Please note that all values here are machine-learned estimates of the indicated method's results, not actual calculations or measurements. Some random noise has been added.

The predicted binding energy (positive if they attract) (between neutral defects) for a silver–oxygen defect pair ($\mathrm{Ag_{i}}$–$\mathrm{O_{Si}}$) in zinc blende SiGe (ordered alloy), using estimated DFT-HSE06, is about 1.84 eV.
The pair binding energy for neutral defects (isolated defects minus complex) that estimated DFT-HSE06 assigns to Re on the Ge site paired with Na on the Ge site (Re_Ge–Na_Ge) in zinc blende SiGe (ordered alloy phase) is about 0.7 eV.
This section concerns H on Ge's site next to Ta on Si's site in zinc-blende SiGe (F-43m, an ordered alloy), whose pair binding energy (> 0 is attractive) for neutral pair from neutral constituents in estimated DFT-HSE06 is 3.0 eV.
Turning to a single aluminum interstitial trapped by a cluster of two Ge substituted next to a vacancy in silicon-I (remark: all defects neutral), the estimated DFT-HSE06 interstitial-to-cluster binding energy amounts to 6.2 eV.
Turning to the dopant-decorated vacancy AsN3V in diamond cubic silicon, the estimated DFT-HSE06 total neutral-cluster binding energy amounts to 9.7 eV.
The complex binding energy (positive if bound) for neutral defects that estimated DFT-HSE06 assigns to a Nb–Y defect pair (Nb$_{\mathrm{Ge}}$–Y$_{\mathrm{Ge}}$) in Ge is 2.69 eV.
With estimated DFT-HSE06, the E_bind for neutral pair from neutral constituents (> 0 is attractive) for Ta at a substitutional site adjacent to Fe at a substitutional site in Ge is 2.01 eV.
The predicted vacancy-dopant cluster binding energy (amount by which the neutral cluster lies below all its isolated neutral parts) for the dopant-decorated vacancy C2S2V in diamond-cubic Ge (Fd-3m), using estimated DFT-HSE06, is about 4.83 eV.
Property: pairing energy (neutral defects, positive if bound); system: Cu on Si's site next to Sb on Si's site in diamond cubic Si (Fd-3m); estimated DFT-HSE06 value: 1.5 eV.
The value we adopt for the estimated DFT-HSE06 pair binding energy for neutral pair from neutral constituents (positive if bound) of Cu on Si's site next to Sc on Si's site in zinc-blende SiGe (F-43m, an ordered alloy) is 0.95 eV.
Estimated DFT-HSE06 complex binding energy (isolated defects minus complex) for neutral defects for the fluorine-antimony pair (FGe–SbGe) in diamond-cubic germanium (Fd3̄m): 1.0 eV.
